Output of a DFT surrogate for known or invented materials.

Task: estimate the ML-r²SCAN+rVV10 result for MgAl3AsSe4 (R3m).
Answer: static dielectric constant 7.9

Task: estimate the ML-r2SCAN result for Sr2MnOS3 (P21).
Answer: static dielectric constant 13.2